Surrogate-model predictions

Pm-3n Nb3Te(111) on F-43m AlP(111)B by surrogate r2SCAN+rVV10 (remark: this method failed a lab check: work of separation) -> W_sep 2.9 J m-2